Surrogate-model predictions

compound  symmetry  system  theory  result
4H-SiC  -  Se–H complex (Se_C–Hᵢ)  ML-HSE06  binding energy (positive if they attract) (between neutral defects) 2.39 eV
monoclinic ZrO₂  P2₁/c  Ta–Te complex (Ta_Zr–Te_O)  ML-estimated HSE06  binding energy (positive if they attract) (Ta_Zr(0) + Te_O(-1) → Ta_Zr–Te_O(-1)) 0.73 eV